Estimates for ideal, clean interfaces

Task: estimate the ML-estimated r2SCAN+rVV10 result for tetragonal NbAs (103) on an orthorhombic SrCaGe (100) substrate (remark: this method failed a lab check: work of separation).
Answer: work of separation 1.09 J/m²

Q: What does ML-estimated r2SCAN+rVV10 give for tetragonal MnF₂ (100) on a cubic CaS (100) substrate?
A: The work of separation is 0.63 J/m².

Task: estimate the ML-estimated r2SCAN+rVV10 result for P42/mnm MoO2(101) on P63/mmc MoS2(0001) (remark: this method failed a lab check: work of separation).
Answer: work of separation 0.64 J/m²

Task: estimate the ML-estimated r2SCAN+rVV10 result for CsCl-type PrMg (110) on a cubic YPd₃ (100) substrate.
Answer: work of separation 3.27 J/m²

Task: estimate the ML-estimated r2SCAN+rVV10 result for Pm-3m TiRe(111) on F-43m BN(111)B (remark: this method failed a lab check: work of separation).
Answer: work of separation 4.39 J/m²

Q: What does ML-estimated r2SCAN+rVV10 give for the interface between Pb (111) and ZnAl₂O₄ (001) (remark: this method failed a lab check: a work of adhesion's change between two substrates)?
A: The work of separation is 0.45 J/m².

Task: estimate the ML-estimated r2SCAN+rVV10 result for cubic TaC (100) on a hexagonal Co (10-11) substrate.
Answer: work of separation 3.1 J/m²

Q: What does ML-estimated r2SCAN+rVV10 give for cubic LaMg (100) on a trigonal Ta₂C (01-11) substrate?
A: The work of separation is 2.23 J/m².

Task: estimate the ML-estimated r2SCAN+rVV10 result for monoclinic CoGe (100) on a rhombohedral Bi₄Se₃ (0001) substrate.
Answer: work of separation 0.87 J/m²

Task: estimate the ML-estimated r2SCAN+rVV10 result for tetragonal Nb₅Se₄ (110) on a B2 LiTl (100) substrate.
Answer: work of separation 1.14 J/m²

Task: estimate the ML-estimated r2SCAN+rVV10 result for cubic RuAl (110) on a cubic HfB₁₂ (110) substrate.
Answer: work of separation 5.28 J/m²

Q: What does ML-estimated r2SCAN+rVV10 give for P63/mmc Mo2GaC(10-12) on P-3m1 Ti2O(01-11)?
A: The work of separation is 3.4 J/m².

Q: What does ML-estimated r2SCAN+rVV10 give for the interface between Bi (0001) and polar orthorhombic hafnia-structured ZrO₂ (100) (remark: this method failed a lab check: a work of adhesion's change between two substrates)?
A: The work of separation is 0.38 J/m².

Q: What does ML-estimated r2SCAN+rVV10 give for hexagonal Ru (0001) on a NaCl-type InTe (111) substrate?
A: The work of separation is 2.11 J/m².

Task: estimate the ML-estimated r2SCAN+rVV10 result for P63/mmc Pt2B(0001) on Pbcn CaNb2O6(100) (remark: this method failed a lab check: work of separation).
Answer: work of separation 0.76 J/m²

Q: What does ML-estimated r2SCAN+rVV10 give for cubic CoGa (111) on a hexagonal Ta₅N₆ (0001) substrate?
A: The work of separation is 3.23 J/m².

Q: What does ML-estimated r2SCAN+rVV10 give for P21/m ZrTe3(001) on P63/mmc Cd(0001)?
A: The work of separation is 0.58 J/m².

Task: estimate the ML-estimated r2SCAN+rVV10 result for tetragonal CuAu (110) on a trigonal Nd₂O₂S (0001) substrate (remark: this method failed a lab check: work of separation).
Answer: work of separation 1.07 J/m²

Task: estimate the ML-estimated r2SCAN+rVV10 result for Fm-3m NiSi2(110) on Cmc21 Bi2SiO5(100) (remark: this method failed a lab check: work of separation).
Answer: work of separation 1.6 J/m²

Task: estimate the ML-estimated r2SCAN+rVV10 result for Ca(111) on BaF2(111) (fluorite structure) (remark: this method failed a lab check: a work of adhesion's change between two substrates).
Answer: work of separation 0.5 J/m²

Task: estimate the ML-estimated r2SCAN+rVV10 result for tetragonal Pt₂Si (101) on a TaN (10-10) [P-6m2] substrate.
Answer: work of separation 1.37 J/m²

Task: estimate the ML-estimated r2SCAN+rVV10 result for B2 PrCd (110) on an orthorhombic TiSi (001) substrate.
Answer: work of separation 2.18 J/m²

Q: What does ML-estimated r2SCAN+rVV10 give for Cmcm HfGe2(010) on Pbam PbZrO3(001) (remark: this method failed a lab check: work of separation)?
A: The work of separation is 1.49 J/m².

Task: estimate the ML-estimated r2SCAN+rVV10 result for Bi(0001) on Sr2TiO4(001) (K2NiF4 structure) (remark: this method failed a lab check: a work of adhesion's change between two substrates).
Answer: work of separation 0.36 J/m²